ReZnO (space group Pmn21, No. 31) | ML-r2SCAN+rVV10 | bulk modulus: 201 GPa
BaCu2InS4 (001) surface (space group I-42m, No. 121) | ML-GGA-PBEsol | work function: 5.05 eV
CuMg24Zn4V3S32 (space group Immm, No. 71) | ML-r2SCAN+U | shear modulus: 54 GPa
MgHgSi2P4 (space group I-4, No. 82), aluminum replacing magnesium | ML-HSE (remark: further charges may be stable) | transition level above valence band (+1/0): 2.16 eV
Ag2Ga2TeSe3 (space group C2, No. 5), indium replacing gallium, in the growth that favours it most | ML-r2SCAN+rVV10 with HSE06 band edges (remark: further charges may be stable) | formation energy with Fermi level in mid gap: 0.09 eV
ZrN in contact with Ga2AsSb (110) | ML-r²SCAN | interface energy: 1.44 J/m²
YInMg (20-21) surface (space group P-62m, No. 189) | ML-r²SCAN | surface energy: 1.12 J/m2
crystalline Mo3V electrode on Al2O3, with 4.5 O/nm² at the interface | ML-r²SCAN (remark: a learned potential made the glass; this method failed a lab check) | effective work function: 4.42 eV
Sc2HfNiIr2Al3 (space group Amm2, No. 38) | ML-r²SCAN | bulk modulus: 149 GPa
LaGd7O12 (space group C2/c, No. 15) | ML-HSE | static dielectric constant: 15.6
Ni7MnS16 (10-10) surface (space group R-3, No. 148) | ML-r²SCAN | surface energy: 0.66 J/m2
Y2MgSb4Se10 (10-11) surface (space group P-3m1, No. 164) | ML-r2SCAN+rVV10 | surface energy: 0.48 J/m2